Surrogate-model predictions

θ-Al2O3, complex of scandium at an aluminum site and a missing oxygen atom by ML-estimated HSE06 => binding energy (positive if they attract) (Sc_Al(0) + v_O(0) → Sc_Al–v_O(0)) 0.33 eV
4H-SiC, O at an interstitial site in the first coordination shell of one Co atom in place of a host Si atom by surrogate HSE06 => pair binding energy (Co_Si(-2) + O_i(0) → Co_Si–O_i(-2)) 0.63 eV